Estimates, from a fitted model

# ML-estimated Debye temperature θ_D [kelvin]; ML-estimated room-temperature thermal conductivity [W/(m K)]
Zn2In2P2Se5S6 | 223, 1.27
H11N7 | 345, 3.20
Mn2.15Ir5B1.96Si0.04 | 295, 10.8
CrAs0.29Sb0.71 | 335, 8.8
Ag3V3P4H2O17 | 402, 2.29
tetragonal MoW2 (space group I4/mmm) | 399, 136
EuPt3B | 219, 17.5
Sr2CoZn2As2O2 | 252, 1.94